Estimated by a model fitted to DFT

According to estimated HSE06, interstitial Mn immediately neighbouring the Sb_Ga substitutional defect in cubic GaAs has a binding energy of the +3 complex of -0.55 eV.
At the estimated HSE06 level, the nearest-neighbour pair of Cl substituting for S and F at an interstitial site in bulk 2H-WS2 shows a binding energy with pair and constituents neutral of 1.88 eV.
According to ML-predicted HSE06, substitutional Na on the Si site as a nearest neighbour of the C_Si substitutional defect in orthorhombic Si2N2O has a binding energy for E_F pinned at mid-gap of 1.03 eV.
According to surrogate HSE06, the Fe_Hf-H_i pair in monoclinic HfO2 has a pair binding energy (Fe_Hf(-2) + H_i(+1) → Fe_Hf–H_i(-1)) of 1.14 eV.